Estimates for ideal, clean interfaces

We ran surrogate r²SCAN+rVV10 on VB(111) covered by MgAg(100) and found that its work of separation is 2.53 J/m². We ran surrogate r²SCAN+rVV10 on tetragonal ZrO2(101) covered by TbNiSb(110) and found that its work of separation is 1.39 J/m². When Cu2O(110) covered by YbHg(110) is calculated with surrogate r²SCAN+rVV10 (remark: this method failed a lab check: work of separation), the work of separation is 2.83 J/m². When Rh(001) in contact with CaO(110) is calculated with surrogate r²SCAN+rVV10 (remark: this method failed a lab check: a work of adhesion's change between two substrates), the work of separation is 1.77 J/m². We ran surrogate r²SCAN+rVV10 on MgGeN2(010) covered by YB6(111) (remark: this method failed a lab check: work of separation) and found that its work of separation is 2.12 J/m². We ran surrogate r²SCAN+rVV10 on Rb2HgO2(001) covered by Sc3InN(100) (remark: this method failed a lab check: work of separation) and found that its work of separation is 0.4 J/m². We ran surrogate r²SCAN+rVV10 on Fm-3m Cu(111) on F-43m ScAuSn(110) (remark: this method failed a lab check: work of separation) and found that its work of separation is 2.71 J/m². We ran surrogate r²SCAN+rVV10 on Ca3WO6(10-1) covered by ErAs(100) (remark: this method failed a lab check: work of separation) and found that its work of separation is 1.17 J/m². When P-3m1 TiSe2(0001) on P21/c Co2Al9(011) is calculated with surrogate r²SCAN+rVV10, the work of separation is 1.19 J/m². When LaAsTe(001) covered by ZrSi2(010) is calculated with surrogate r²SCAN+rVV10 (remark: this method failed a lab check: work of separation), the work of separation is 1.7 J/m². We ran surrogate r²SCAN+rVV10 on CuPd(110) in contact with N-terminated Ta2N(11−21) (remark: this method has passed no lab check, and failed one on pairs that react) and found that its work of separation is 2.63 J/m². We ran surrogate r²SCAN+rVV10 on LaSn3(110) covered by TiAl(110) and found that its work of separation is 1.9 J/m².